About these data: all values are estimated by a machine-learned model of the named method and are neither calculated nor measured. Some random noise has been added.

Method: estimated r²SCAN; property: relaxed work of separation (cost per unit area of detaching the film, with the impurity on the more favourable face); structure: the Ag (001)/Ti-terminated Ti$_5$Si$_3$ (0001) (Mn5Si3 type) interface with 0.67 ML of N (remark: not checked against measurements); value: 0.7 J/m².
Estimated r²SCAN+rVV10 relaxed film-substrate work of separation for a layer of Pb (001) on a substrate of RhSi (110) (FeSi type) with 5.4e14 atoms/cm² of S sandwiched between them (remark: this method has passed no lab check, and failed one on pairs that react): 0.7 J/m².
Here the work of separation for Cr (110) on ZrN (110) (rock salt type) with 7.9 atoms/nm² of B where the two meet (remark: not checked against measurements) is given by estimated r²SCAN as 4.15 J/m².
Estimated relaxed work of separation (cost per unit area of detaching the film, with the impurity on the more favourable face) for NiAl (110)/LiAlO$_2$ (100) (γ-LiAlO2 type) with 8.6 Ti atoms per square nanometre between film and substrate (remark: this method failed a lab check: a work of adhesion's change between two substrates) (estimated r²SCAN+rVV10): 1.5 J/m².
Method: estimated r²SCAN; property: relaxed work of adhesion; structure: a layer of Rh (001) on a substrate of HfO$_2$ (101) (tetragonal zirconia structure) with 5.9e14 atoms/cm² of H sandwiched between them (remark: not checked against measurements); value: 0.7 J/m².
Estimated r²SCAN+rVV10 puts the work of separation for the W (110)/TiC (110) (rock salt type) boundary decorated with Al at 3/4 monolayer coverage (remark: this method has passed no lab check, and failed one on pairs that react) at 3.33 J/m².
The value we adopt for the estimated r²SCAN relaxed work of separation (impurity left on the energetically preferred surface) of Zn (0001) on LiGaO$_2$ (100) (β-NaFeO2 type) with 1.2e15 B atoms per square centimetre between them (remark: not checked against measurements) is about 1.22 J/m².
We report the estimated r²SCAN relaxed separation work (lower of the values for leaving the impurity on the film or on the substrate) for RuAl (110) on WC-terminated W$_2$C (110) (ζ-Fe2N type) with a sheet density of 8.8e14 C atoms per cm² trapped beneath the film (remark: not checked against measurements) as about 2.9 J/m².
The estimated r²SCAN+rVV10 value of the interfacial work of separation (both surfaces relaxed, impurity retained by the one that binds it more strongly) for a layer of Ni (001) on a substrate of LiF (110) (rock salt type) with a sheet density of 7.5e14 Cr atoms per cm² sandwiched between them (remark: this method failed a lab check: a work of adhesion's change between two substrates) is about 1.3 J/m².
Estimated r²SCAN+rVV10 predicts the relaxed adhesion energy (work per area to split the interface, minimized over which surface keeps the impurity) for Pt (001) on RuO$_2$ (110) (rutile type) with Zr at a dose of 8.2e14 cm^-2 where the two meet (remark: this method has passed no lab check, and failed one on pairs that react) to be 3.05 J/m².
For a film of Ir (001) on Nb$_2$C (01$\bar{1}$1) (anti-CdI2 type) with F at a coverage of 0.58 ML at the interface (remark: not checked against measurements), the impurity-modified work of separation at the estimated r²SCAN level of theory is 0.6 J/m².
Result for the RuAl (110)/TaB (111) (CrB type) boundary decorated with H at 12.8 atoms per nm² (remark: this method has passed no lab check, and failed one on pairs that react), estimated r²SCAN+rVV10 level, work of separation: 2.52 J/m².
If you need the work of separation (relaxed separated slabs minus the joined interface, per unit area, with the impurity on its preferred side) for the Rh (111)/Sr$_2$TiO$_4$ (001) (K2NiF4 type) interface with S impurities at 8.7e14 cm⁻² (remark: this method failed a lab check: a work of adhesion's change between two substrates), estimated r²SCAN+rVV10 gives 0.53 J/m².
The estimated r²SCAN value of the work of separation (relaxed, with the impurity staying on whichever surface gives the lower energy) for CaF$_2$ (111) (fluorite type) covered first with 11.4 atoms of Mn per square nanometre and then with Sn (100) (remark: not checked against measurements) is about 0.1 J/m².
Applied to RuO$_2$ (100) (rutile type) covered first with C at a dose of 7.2e14 cm^-2 and then with Ni (001) (remark: this method has passed no lab check, and failed one on pairs that react), estimated r²SCAN+rVV10 gives the work of adhesion (energy per area to part the interface into relaxed surfaces, leaving the impurity where the energy is lower) as 1.6 J/m².
Estimated r²SCAN+rVV10 | the Co (0001)/AlN (10$\bar{1}$0) (wurtzite type) boundary decorated with a sheet density of 6.5e14 C atoms per cm² (remark: this method failed its lab check) | relaxed separation work | about 2.77 J/m²
Applied to Sn (100) deposited over an amount of Cr equivalent to 0.94 ML on RuSi (110) (caesium chloride type) (remark: not checked against measurements), estimated r²SCAN gives the relaxed separation work (lower of the values for leaving the impurity on the film or on the substrate) as 2.8 J/m².
